A fitted model's guesses for known or invented materials (not calculations)

1. Cs₂BaCd₄Ga₄Sb₈O₃₂ [P2]: ML-r²SCAN magnetic moment 0.000 μ_B/atom
2. InGe₃N₅ [C2/m]: ML-r²SCAN magnetic moment 0.000 μ_B/atom
3. intermetallic V₆CuAl [Amm2]: ML-r²SCAN magnetic moment 0.001 μ_B/atom
4. MgScV2Ge2 [I4mm]: ML-PBEsol magnetic moment 0.000 μ_B/atom